Task: estimate the ML-r²SCAN+rVV10 with HSE06 band edges result for Pm-3m KMgF3(110) on Fm-3m ThO2(111).
Answer: valence offset (film less substrate) -3.4 eV